Task: estimate the ML-r²SCAN with spin–orbit coupling result for K2CaCeF8 in I-4m2.
Answer: band gap E_g including spin-orbit coupling (r2SCAN) 2.9 eV

Task: estimate the ML-r²SCAN with spin–orbit coupling result for C7H6BNO3 in P21/c.
Answer: band gap E_g including spin-orbit coupling (r2SCAN) 3.5 eV

Task: estimate the ML-r²SCAN with spin–orbit coupling result for GeBr2Cl10 in P21/c.
Answer: band gap E_g including spin-orbit coupling (r2SCAN) 2.5 eV

Task: estimate the ML-r²SCAN with spin–orbit coupling result for Rb5BrF4 in C2/m.
Answer: band gap E_g including spin-orbit coupling (r2SCAN) 5.0 eV